Machine-learning estimates, not calculations

Compound; Theory; Remark; Ideal work of separation [J/m2]
RhTe(10-10) grown on LaScO3(100); ML-predicted r2SCAN+rVV10; this method failed a lab check: work of separation; 0.67
Fm-3m NbN(100) on Pa-3 MgSe2(110); ML-predicted r2SCAN+rVV10; this method failed a lab check: work of separation; 1.26
CsF(110) grown on cubic SrZrO3(110); ML-predicted r2SCAN+rVV10; -; 0.78
Sr3P4(100) grown on SnSe(010) (Cmcm); ML-predicted r2SCAN+rVV10; -; 0.68
NbTe2(10-1) grown on La10Si8O3(10-10); ML-predicted r2SCAN+rVV10; -; 1.09
P4/mmm MnPt(001) on P6422 TaSi2(10-10); ML-predicted r2SCAN+rVV10; -; 3.74
Ir2P(100) grown on WO3(001); ML-predicted r2SCAN+rVV10; this method failed a lab check: work of separation; 1.01
P4/mmm TiAlN2(110) [rock salt (100)] on Pm-3m LaMg(100); ML-predicted r2SCAN+rVV10; -; 1.43
Nb4AlC3(0001) grown on InAs(111)A; ML-predicted r2SCAN+rVV10; this method failed a lab check: work of separation; 3.05
Al(111) grown on LaBO3(011); ML-predicted r2SCAN+rVV10; this method failed a lab check: work of separation; 0.67
Sn(101) grown on VN(100); ML-predicted r2SCAN+rVV10; -; 0.89
Fd-3m ZrMo2(100) on Fd-3m YRh2(100); ML-predicted r2SCAN+rVV10; -; 5.5
I41md NbP(001) on I4/m Nb21S8(100); ML-predicted r2SCAN+rVV10; -; 4.18
SrBi2Ta2O9(100) grown on ZnSnP2(100); ML-predicted r2SCAN+rVV10; -; 1.26
Pd2Ge(10-10) grown on SiC2N4(100); ML-predicted r2SCAN+rVV10; this method failed a lab check: work of separation; 1.43
trigonal Pr2O3(01-11) grown on ThO2(110); ML-predicted r2SCAN+rVV10; -; 1.27
PdCoO2(01-12) grown on LaYO3(001); ML-predicted r2SCAN+rVV10; this method failed a lab check: work of separation; 1.73
MgCu2(111) grown on InP(111)B; ML-predicted r2SCAN+rVV10; this method failed a lab check: work of separation; 2.15
P4/nmm ZrSiS(001) on P212121 ZnO2H2(001); ML-predicted r2SCAN+rVV10; this method failed a lab check: work of separation; 0.82
B-terminated CuAl2-type W2B(001)–Cu(111) interface; ML-predicted r2SCAN+rVV10; this method has passed no lab check, and failed one on pairs that react; 3.47
Cmcm CaAg(001) on P4/nmm LaOCl(001); ML-predicted r2SCAN+rVV10; this method failed a lab check: work of separation; 0.45
MnBi(10-10) grown on YRh2(110); ML-predicted r2SCAN+rVV10; -; 2.51
anti-rutile-type Ti2N(110)–K(110) interface; ML-predicted r2SCAN+rVV10; this method has passed no lab check, and failed one on pairs that react; 1.01
Fm-3m Na2Te(111) on R-3m Sb2Te3(0001); ML-predicted r2SCAN+rVV10; -; 0.27
Ca(111) grown on YZn(100); ML-predicted r2SCAN+rVV10; -; 1.85
ThSe(100) grown on Os(10-10); ML-predicted r2SCAN+rVV10; -; 3.74
CuSe2(101) grown on BaMg2As2(10-11); ML-predicted r2SCAN+rVV10; this method failed a lab check: work of separation; 0.69
Bi3Se4(0001) grown on ZrSi2(001); ML-predicted r2SCAN+rVV10; -; 1.02
rock salt-type VN(001)–Ni(111) interface; ML-predicted r2SCAN+rVV10; this method has passed no lab check, and failed one on pairs that react; 2.84
P6/mmm NbAu2(10-10) on Fd-3m Bi2Ru2O7(111); ML-predicted r2SCAN+rVV10; -; 4.13
BaSnO3(100) grown on PbBi2S4(001); ML-predicted r2SCAN+rVV10; -; 0.97
I4/mmm WSi2(001) on P42/mnm IrO2(110); ML-predicted r2SCAN+rVV10; -; 4.37